ML-HSE06 predicts that the (110) surface of BaCd2Br3Cl3 (Cmc21) (from the bulk band edges) has an ionization potential of 7.81 eV.
ML-PBEsol gives a Mn4CoB3(101) slab (#140) a work function of 4.63 eV.
ML-r2SCAN gives In2SnS5 (#62) (300 K) an isotopically pure lattice thermal conductivity of 1.90 W/(m K).
an ML model of a learned potential gives amorphous Ga0.18As0.39S0.43 a density of 3.65 g/cm³.
ML-r2SCAN+rVV10 with HSE06 band edges gives hexagonal MoTe2(0001) with a Ga2AsP(100) [zincblende (110)] overlayer a valence offset (film less substrate) of -0.08 eV.
ML-r2SCAN+rVV10 gives 1L BiOBr/Y(0001) a unrelaxed work of separation of 1.71 J/m².
ML-r2SCAN with HSE06's shift predicts that amorphous Al0.78Te0.22O1.61 (remark: a learned potential made the glass; this method failed a lab check) has an estimated Tauc gap of 4.26 eV.
an ML model of the study of adsorption in HSE06 (starting from r2SCAN+rVV10's structures) predicts that a Rb3Pu3PtI18Br2(001) slab (#2) has an adsorption energy of CO by HSE06 of -0.03 eV.
ML-r2SCAN+rVV10 gives amorphous yttrium silicon zirconium oxynitride (Si/(Y+Si+Zr) = 0.28, Zr/(Y+Si+Zr) = 0.16, N/(N+O) = 0.05) (remark: a learned potential made the glass) a formation energy of -3.49 eV/atom.
ML-r2SCAN predicts that amorphous Al0.6Nb0.36Ti0.04O1.88 (remark: a learned potential made the glass) has a static dielectric constant of 13.9.
ML-r2SCAN+rVV10 gives amorphous Si0.57Al0.39Na0.04O1.75 (remark: a learned potential made the glass) a formation energy of -3.02 eV/atom.
ML-HSE06 predicts that Cl on O's site in In2O(PO4) (P-1) (remark: further charges may be stable) has a transition level above valence band (+1/0) of 3.23 eV.
ML-r2SCAN+rVV10 predicts that K2NiSb2 (#199) has a hole mass of 2.11 m_e.
ML-HSE06 predicts that Sr4Ti6F19 (C2) has an estimated band gap of 1.04 eV.
ML-DD-RSH-CAM gives a Sr self-interstitial in Rb2SrBeH6 (#36) (remark: further charges may be stable) a transition level above valence band (+1/0) of 5.03 eV.
ML-r2SCAN+rVV10 on a learned potential's paths predicts that migration of the Ca vacancy in Ca2ZrS4 (#139) (ion charge: 2, path: the easiest) has a migration barrier of 0.69 eV.
ML-r2SCAN+U gives a neutral vacant Ra site in Ra2TbSeO6 (#2) (Ra-rich limit) a formation energy of 6.84 eV.
ML-HSE06 gives a C dopant on an O site in cation-ordered rock salt Li3NbO4 (remark: further charges may be stable) a transition level above valence band (0/-1) of 3.20 eV.
an ML model of a dielectric-dependent hybrid+SOC gives BiInO3/PbHf0.25Sn0.75O3 on KNb0.75Sb0.25O3(001) (remark: this method failed a lab check) an electron barrier from the first layer into the second of -0.37 eV.
ML-r2SCAN predicts that an In3NP2(13-3) slab (#9) has a surface energy of 0.86 J/m².
ML-r2SCAN with HSE06 band edges predicts that a Cl dopant on an O site in N9VO25 (#82) (in the growth regime where the defect forms most readily) (remark: further charges may be stable) has a formation energy with Fermi level in mid gap of 2.01 eV.
ML-r2SCAN+rVV10 with HSE06 band edges gives Si(100) with a ScVO4(100) overlayer, fit 2 a valence offset (film less substrate) of -3.41 eV.
ML-r2SCAN predicts that LaSi2Te2Ir2Rh4 (#139) has a resistivity at 300 K of 27.3 μΩ cm.
ML-r2SCAN predicts that LaPdIrP2 (P4/nmm) has a shear modulus of 70 GPa.